{"formula": "Fm-3m BaO(100) on Pmn21 AgCd2GaS4(100)", "xc": "ML-r²SCAN+rVV10 with HSE06 band edges", "conduction offset (film less substrate) [eV]": 1.2}
{"formula": "Fm-3m BaF2(111) on Pm-3m BaSnO3(100)", "xc": "ML-r²SCAN+rVV10 with HSE06 band edges", "conduction offset (film less substrate) [eV]": 3.7}
{"formula": "orthorhombic SrZrO3(010) on orthorhombic Sc2S3(001)", "xc": "ML-r²SCAN+rVV10 with HSE06 band edges", "conduction offset (film less substrate) [eV]": 1.4}
{"formula": "cubic BeS(100) on hexagonal InGaO3(11-20)", "xc": "ML-r²SCAN+rVV10 with HSE06 band edges", "conduction offset (film less substrate) [eV]": 2.6}